Formula; Symmetry; Case; Method; Result
Ag2 Li1 O4 V1(010); Pc, no. 7; from the bulk band edges; ML-HSE06; ionization potential 6.80 eV
Fe3 Os1 Zr2(11-20); R-3, no. 148; -; ML-r2SCAN; WF 3.85 eV